# Neural-network predictions for materials that may not exist (not first-principles results)

Task: estimate the ML-r2SCAN result for BaLaCuTiO<sub>6</sub> (Pmma) (temperature: 300).
Answer: direction-averaged phonon thermal conductivity of the isotopically pure crystal at 300 K from the Boltzmann transport equation with r2SCAN 3.5 W m-1 K-1